- LaGd₂N₂ (space group I4/mmm), (110) surface: ML-r²SCAN E_vac − EF 2.5 eV
- TlNi₂Sc (space group Fm3̄m), (331) surface: ML-r²SCAN E_vac − EF 3.9 eV